Surrogate-model predictions for materials that may not exist (not simulated directly).

crystal & theory & remark & ideal work of separation [J/m^2] \\
\hline
SrMg$_2$As$_2$(10$\bar{1}$1) [P$\bar{3}$m1] on a BiVO$_4$(010) [C2/c] substrate & ML-r2SCAN+rVV10 & this method failed a lab check & 0.85 \\
ScAl$_3$(110) [Pm$\bar{3}$m] on a Sc$_8$Se$_3$(20$\bar{1}$) [C2/m] substrate & ML-r2SCAN+rVV10 & this method failed a lab check & 2.40 \\